Learned estimates of DFT results (not simulated directly).

When Ba7Br2F12 (P-6, No. 174) is calculated with ML-DFT-r2SCAN, the longitudinal piezoelectric d constant maximised over direction is 4 pC/N.